These calculated values have been blurred a little, so none is exact

HfZrO4 (space group Pc), substitutional scandium on the hafnium sublattice paired with scandium at a hafnium site, an ordered alloy | approximate HSE06 | E(0/-2) − E_VBM: 1.53 eV
zinc-blende ZnS, As(i)(+1) | approximate HSE06 | long-range migration barrier (in all three dimensions): 0.86 eV